| Compound | Functional | Remark | Unrelaxed work of separation [J/m²] |
|---|---|---|---|
| crystalline V$_{3}$Ag–alumina interface | ML-r2SCAN | a learned potential made the glass | 2.7 |
| SnZr–hafnium oxide interface | ML-r2SCAN | a learned potential made the glass | 1.6 |
| crystalline Mo$_{3}$NiN$_{4}$–alumina interface, with 4.5 interfacial O atoms per nm² | ML-r2SCAN | a learned potential made the glass | 2.8 |
| Nb$_{3}$Ni–alumina interface | ML-r2SCAN | a learned potential made the glass | 2.6 |
| CrSi3 on amorphous HfO2 | ML-r2SCAN | a learned potential made the glass | 1.8 |
| Tl$_{3}$Zr–alumina interface, with 7 interfacial O atoms per nm² | ML-r2SCAN | a learned potential made the glass | 2.6 |
| crystalline Nb$_{3}$Ru–alumina interface, with 4.5 interfacial O atoms per nm² | ML-r2SCAN | a learned potential made the glass | 2.4 |
| crystalline Hf3MoC4 on amorphous HfSiO4 | ML-r2SCAN | a learned potential made the glass | 1.3 |
| TlIn–alumina interface | ML-r2SCAN | a learned potential made the glass | 0.3 |
| CuZr on amorphous HfSiO4 | ML-r2SCAN | a learned potential made the glass | 2.3 |
| V$_{3}$Bi–hafnium silicate interface, with 7 interfacial O atoms per nm² | ML-r2SCAN | a learned potential made the glass | 1.2 |
| Ir$_{3}$Y–hafnium oxide interface | ML-r2SCAN | a learned potential made the glass | 3.0 |
| crystalline MoW–hafnium silicate interface | ML-r2SCAN | a learned potential made the glass | 1.7 |
| AlSn–alumina interface | ML-r2SCAN | a learned potential made the glass | 1.1 |
| crystalline Ta3ZrCr4 on amorphous HfSiO4 | ML-r2SCAN | a learned potential made the glass | 2.5 |
| crystalline W$_{3}$MoC$_{4}$–hafnium oxide interface | ML-r2SCAN | a learned potential made the glass | 1.6 |
| AlW on amorphous Al2O3 with 2 O/nm² between them | ML-r2SCAN | a learned potential made the glass | 2.1 |
| TaSc on amorphous Al2O3 | ML-r2SCAN | a learned potential made the glass | 4.1 |
| crystalline MoWC$_{2}$–zirconia interface, with 4.5 interfacial O atoms per nm² | ML-r2SCAN | a learned potential made the glass | 3.1 |
| Al$_{3}$Mg–zirconia interface | ML-r2SCAN | a learned potential made the glass | 2.0 |
| crystalline Ni3Ag on amorphous Al2O3 with 7 O/nm² between them | ML-r2SCAN | a learned potential made the glass | 1.9 |
| crystalline VAlC2 on amorphous SiO2 | ML-r2SCAN | a learned potential made the glass | 1.6 |
| crystalline Ti$_{3}$Nb–hafnium oxide interface, with 2 interfacial O atoms per nm² | ML-r2SCAN | a learned potential made the glass | 4.1 |
| TlV–hafnium oxide interface, with 4.5 interfacial O atoms per nm² | ML-r2SCAN | a learned potential made the glass | 2.1 |